Q: What does an ML model of the study of a defect (r2SCAN+rVV10, against HSE06's band edges) give for an interstitial O atom (O_i) in hexagonal WSe2 [P63/mmc] (remark: further charges may be stable)?
A: The E_form (mid-gap Fermi level, growth conditions favoring the defect) is 2.20 eV.